| Formula | Space group | Theory | Imaginary dielectric function ε_2 (interband only) at 5 eV |
|---|---|---|---|
| Fe1 Ge1 Mo1 Pt4 Si1 | I4/m, no. 87 | ML-DFT (r2SCAN) | 9.4 |
| YMg14ZrNbNi5 | Amm2 | ML-DFT (r2SCAN) | 4.10 |
| Ag5 Al4 Ge1 Ni2 | Amm2, no. 38 | ML-DFT (r2SCAN) | 5.82 |
| Ba2PdCuIn4 | Amm2 | ML-DFT (r2SCAN) | 4.51 |
| Cr1 Ir1 Sn1 V1 | F-43m, no. 216 | ML-DFT (r2SCAN) | 10.1 |
| N1 Sb1 Ti4 | C2/c, no. 15 | ML-DFT (r2SCAN) | 8.9 |
| Cr1 Mg1 Ru2 | C2/m, no. 12 | ML-DFT (r2SCAN) | 8.35 |
| Cu3 Pt12 W1 | Fm-3m, no. 225 | ML-DFT (r2SCAN) | 5.54 |
| Al1 Mn2 Pd9 | P4/mmm, no. 123 | ML-DFT (r2SCAN) | 5.63 |
| Ge3 Mg1 Si1 | P6_3/mmc, no. 194 | ML-DFT (r2SCAN) | 9.5 |
| Ag1 Ga4 In3 Sr2 | P-4m2, no. 115 | ML-DFT (r2SCAN) | 4.65 |
| Hf4TiSi4Ni15 | C2/c | ML-DFT (r2SCAN) | 8.35 |
| Ca2 Co3 Ge4 Ru1 | P-4m2, no. 115 | ML-DFT (r2SCAN) | 7.45 |
| Al1 Au1 Zr1 | P6_3mc, no. 186 | ML-DFT (r2SCAN) | 10.8 |
| Pd3 S1 Te4 Y8 | R-3m, no. 166 | ML-r2SCAN+rVV10 | 8.7 |
| Ba3 Ca1 Ga3 Mg6 | P-4m2, no. 115 | ML-DFT (r2SCAN) | 2.91 |
| Al13 Te3 | Amm2, no. 38 | ML-DFT (r2SCAN) | 3.51 |
| Nd2 Po5 | Cmcm, no. 63 | ML-r2SCAN+rVV10 | 9.0 |
| La3 S2 Sb1 | C2/c, no. 15 | ML-DFT (r2SCAN) | 6.10 |
| B1 Ge1 W3 | Cmcm, no. 63 | ML-DFT (r2SCAN) | 13.6 |
| MgPd8B2 | C2/m | ML-DFT (r2SCAN) | 5.76 |
| Nb5 P2 Si2 | I2_12_12_1, no. 24 | ML-DFT (r2SCAN) | 11.7 |
| P2 Sn1 Ti1 | P4/mmm, no. 123 | ML-DFT (r2SCAN) | 10.2 |
| Dy2Ir3Al | R-3m | ML-DFT (r2SCAN) | 7.39 |